Estimates for ideal, clean interfaces

When P-62m Pd2Si(0001) on P63/mmc Hf3Al3C5(0001) is calculated with estimated r²SCAN+rVV10, the separation work is 3.17 J/m2.
When Pnma Nb2C(100) on Cmcm Nb2B3(010) is calculated with estimated r²SCAN+rVV10, the separation work is 4.63 J/m2.
We ran estimated r²SCAN+rVV10 on ScPd3(110) (Pm-3m) grown on ZrMo2(100) (Fd-3m) and found that its separation work is 4.39 J/m2.
When Y5Ge3(10-10) (P63/mcm) grown on CdZnTe2(100) (P-4m2) [zincblende (110)] is calculated with estimated r²SCAN+rVV10 (remark: this method failed a lab check: work of separation), the separation work is 1.69 J/m2.
When P-62m SrAs(10-10) on I4/mmm Rb2HgO2(001) is calculated with estimated r²SCAN+rVV10, the separation work is 0.39 J/m2.
We ran estimated r²SCAN+rVV10 on Pm-3m MgPd(111) on Pnnm Pd2B(010) and found that its separation work is 3.01 J/m2.
We ran estimated r²SCAN+rVV10 on rhodium silicide (110) (P213) grown on iron palladium (101) (P4/mmm) and found that its separation work is 3.16 J/m2.
When tantalum triselenide (10-2) (P21/m) grown on bismuth ruthenate (110) (Fd-3m) is calculated with estimated r²SCAN+rVV10, the separation work is 0.8 J/m2.
When ThRh3(110) (Pm-3m) grown on barium titanate (11-20) (R3m) is calculated with estimated r²SCAN+rVV10 (remark: this method failed a lab check: work of separation), the separation work is 1.96 J/m2.
When ruthenium dioxide (110) (P42/mnm) grown on Zr5Te4(110) (I4/m) is calculated with estimated r²SCAN+rVV10, the separation work is 2.43 J/m2.
When scandium monosilicide (010) (Cmcm) grown on alumina(0001) (R-3c) is calculated with estimated r²SCAN+rVV10 (remark: this method failed a lab check: work of separation), the separation work is 1.9 J/m2.
When tantalum phosphide (101) (I41md) grown on molybdenum monoboride (001) (I41/amd) is calculated with estimated r²SCAN+rVV10, the separation work is 3.68 J/m2.